Estimated by a model fitted to DFT

According to estimated HSE06, a substitutional N impurity at the O site paired with a substitutional Lu impurity at the Hf site in monoclinic hafnium(IV) oxide has a complex binding energy for neutral pair from neutral constituents (positive if bound) of 1.63 eV.
According to ML-estimated HSE06, C on B's site next to interstitial F in h-BN [P63/mmc] has a complex binding energy for Fermi energy at mid-gap (positive if bound) of 1.81 eV.
At the surrogate HSE06 level, a substitutional S impurity at the Si site paired with a substitutional Ga impurity at the Si site in 4H-carborundum shows a complex binding energy for Ga_Si (q = -1) + S_Si (q = 0) ⇌ (Ga_Si–S_Si) (q = -1) (positive if bound) of 0.21 eV.
At the estimated HSE06 level, Y on Si's site next to a vacancy of N in β-Si3N4 [P63/m] shows a complex binding energy for Y_Si (q = -1) + V_N (q = +1) ⇌ (Y_Si–V_N) (q = 0) (positive if bound) of 2.72 eV.
At the ML-HSE06 level, a nitrogen divacancy in aluminium nitride shows a complex binding energy for V_N (q = +2) + V_N (q = +2) ⇌ (V_N–V_N) (q = +4) (positive if bound) of -1.09 eV.
According to estimated HSE06, a H interstitial paired with a substitutional Ni impurity at the Ge site in alpha-quartz germanium(IV) oxide has a complex binding energy for Ni_Ge (q = -2) + H_i (q = +1) ⇌ (Ni_Ge–H_i) (q = -1) (positive if bound) of 2.69 eV.
At the ML-predicted HSE06 level, a Na interstitial paired with a substitutional Ni impurity at the Al site in theta-aluminum(III) oxide shows a complex binding energy for neutral pair from neutral constituents (positive if bound) of 5.68 eV.
At the estimated HSE06 level, a Ga monovacancy paired with a substitutional Sn impurity at the Zn site in indium gallium zinc oxide [P2/m] (an ordered alloy) shows a complex binding energy for Sn_Zn (q = +2) + V_Ga (q = -2) ⇌ (Sn_Zn–V_Ga) (q = 0) (positive if bound) of 1.85 eV.
According to surrogate HSE06, an O interstitial paired with a substitutional Ni impurity at the Y site in bixbyite yttrium sesquioxide has a complex binding energy for Ni_Y (q = +1) + O_i (q = 0) ⇌ (Ni_Y–O_i) (q = +1) (positive if bound) of 0.89 eV.
At the ML-HSE06 level, Y on Ti's site next to Zn on Ti's site in anatase TiO2 [I41/amd] shows a complex binding energy for Fermi energy at the conduction band edge (positive if bound) of -0.13 eV.
At the estimated HSE06 level, a Na interstitial paired with a substitutional Al impurity at the Ga site in gallium mononitride shows a complex binding energy for Al_Ga (q = 0) + Na_i (q = +1) ⇌ (Al_Ga–Na_i) (q = +1) (positive if bound) of 0 eV.
According to ML-predicted HSE06, a substitutional Fe impurity at the Ga site paired with a substitutional Fe impurity at the Ga site in β-gallium sesquioxide [C2/m] has a complex binding energy for neutral pair from neutral constituents (positive if bound) of 0.1 eV.